Estimated by a model fitted to DFT

compound  method  remark  work of separation [J/m²]
B2 TbMg(111)/hcp Er(10-10) stack  ML-r²SCAN+rVV10  -  2
tetragonal Nb3B2(100)/tetragonal ScVO4(100) stack  ML-r²SCAN+rVV10  this method failed a lab check: work of separation  2.5
tetragonal Hf2Ge(112)/trigonal Sc2C(01-11) stack  ML-r²SCAN+rVV10  -  2.4
cubic NbRuSb(100)/orthorhombic SiSe2(010) stack  ML-r²SCAN+rVV10  -  1.6
orthorhombic Pd3Te2(010)/hexagonal WN(10-10) stack  ML-r²SCAN+rVV10  -  1.2
bcc Mo(110)/tetragonal CuGaSe2(103) stack  ML-r²SCAN+rVV10  this method failed a lab check: work of separation  2.6
cubic TiC(100)/orthorhombic YSi(001) stack  ML-r²SCAN+rVV10  -  2
fluorite-type PtIn2(110)/orthorhombic MoO3(100) stack  ML-r²SCAN+rVV10  this method failed a lab check: work of separation  0.8